Neural-network predictions for real and hypothetical materials

| compound | symmetry | system | theory | remark | result |
|---|---|---|---|---|---|
| ZrRuGeFe | #216 | - | ML-HSE06 hybrid DFT | - | estimated band gap 0.8 eV |
| LaAsO3 | R-3c | - | ML-r²SCAN+U and HSE06 | - | high-frequency dielectric constant 4.0 |
| CaCuRuGe2 | I-4m2 | - | ML-r2SCAN meta-GGA | - | ΔHf -0.4 eV/atom |
| 45ZnO-32SnO2-23MgO glass (mol%) | - | - | ML-r²SCAN+rVV10 | a learned potential made the glass | Young modulus 116 GPa |
| Y2AuIn2 | C2/m | - | ML-r2SCAN meta-GGA | - | ΔHf -0.7 eV/atom |
| RbGaO2 | Pna21 | - | ML-HSE06 hybrid DFT | - | high-frequency dielectric constant 2.8 |
| Ba2NiN2 | #139 | - | ML-r2SCAN meta-GGA | - | CBM effective mass 1.5 m_0 |
| Zn0.9375Cd0.0625S0.1875Se0.8125–GaxAl1−xAs (x = 0.1875) heterointerface grown on GaAs(001) | - | - | ML-HSE06 + SOC | this method failed a lab check | valence band offset (Zn0.9375Cd0.0625S0.1875Se0.8125 relative to Ga0.1875Al0.8125As) -0.6 eV |
| Zr3GaC4 (211) surface | #221 | - | ML-r2SCAN meta-GGA | - | specific surface energy 1.5 J/m^2 |
| W74Ga13Al13 glass | - | - | ML-r2SCAN meta-GGA | a learned potential made the glass | density (d) 15.6 g cm⁻³ |
| amorphous Sb33Ag13S40Te14 | - | - | ML-r²SCAN+rVV10 | a learned potential made the glass | formation energy E_f -0.1 eV/atom |
| interface between Ca5Au2 and O-terminated diamond(100) | - | - | ML-r²SCAN with HSE06 band edges | this method failed a lab check | n-type barrier height 3.9 eV |
| monolayer Bi2Te3 on Ti(0001) | - | - | ML-r²SCAN+rVV10 with HSE06 band edges | this method failed a lab check | n-type barrier height -0.6 eV |
| Be3In3Ga4Te3As7 | #2 | - | ML-r²SCAN+rVV10 | - | CBM effective mass 0.16 m_0 |
| Ga2InO4 | #74 | neutral In vacancy, In-rich limit | ML-r²SCAN+U | - | E_f 0.0 eV |
| MnNi3Zn12 (001) surface | #123 | - | ML-r2SCAN meta-GGA | - | specific surface energy 1.4 J/m^2 |
| CaLa2MoSe6 (010) surface | #14 | from the bulk band edges | ML-r²SCAN+U | - | ionization potential 5.2 eV |
| BaPbZr2O6 | Imm2 | - | ML-r2SCAN meta-GGA | - | bulk modulus 144 GPa |
| LaScO3–BaHfxSn1−xO3 (x = 0.5) heterointerface grown on PbSnO3(001) | - | - | an ML model of a dielectric-dependent hybrid + SOC | this method failed a lab check | valence band offset (LaScO3 relative to BaHf0.5Sn0.5O3) 0.5 eV |
| β-Ga2O3–β-(InxGa1−x)2O3 (x = 0.25) heterointerface grown on β-Ga2O3(010) | - | - | an ML model of a dielectric-dependent hybrid + SOC | this method failed a lab check | valence band offset (β-Ga2O3 relative to β-In0.5Ga1.5O3) -0.1 eV |
| Mg11Ni24VO36 | Cmmm | - | ML-r2SCAN meta-GGA | - | estimated band gap 0.7 eV |
| amorphous Si57Al28Mg8Ga7 oxide | - | - | ML-r2SCAN meta-GGA | a learned potential made the glass | static relative permittivity 5.6 |
| Au4Sn2GeBi (112) surface | #139 | - | ML-r2SCAN meta-GGA | - | specific surface energy 0.5 J/m^2 |
| interface between Pd5In3 and SiGe(100) | - | - | ML-r2SCAN meta-GGA | - | interfacial energy 0.5 J/m^2 |